Machine-learning estimates, not calculations

According to ML-HSE06, the Si interstitial with Ge substituting for Si as its nearest neighbour in 4H-SiC has a binding energy (positive if they attract) (Fermi level at the conduction band's bottom) of -0.16 eV.
At the ML-predicted HSE06 level, Ca on the Hf sublattice next to one N atom in an interstitial position in monoclinic HfO2 shows a binding energy of the pair in charge state +3 of 1.04 eV.